ML-HSE06 + spin-orbit coupling predicts that GaAs0.0625Sb0.9375/Hg0.3125Zn0.6875Te on In0.1875Al0.8125As(001) (remark: this method failed a lab check) has a band offset CBM(Hg0.3125Zn0.6875Te) − CBM(GaAs0.0625Sb0.9375) of 0.0 eV.
ML-r²SCAN with hybrid band edges gives an amorphous La0.8P0.2O1.7/ML MoS2 gate stack (remark: a learned potential made the glass; this method failed a lab check) a conduction-edge offset (La0.8P0.2O1.7 relative to MoS2) of 3.9 eV.